Estimates from a network trained on simulations (not first-principles results).

At the ML-r2SCAN on a learned potential's paths level, v_O migration in niobium oxide arsenate (NbAsO5) [P-1] (ion charge: -2, path: the easiest) shows an activation energy for migration of 1.19 eV.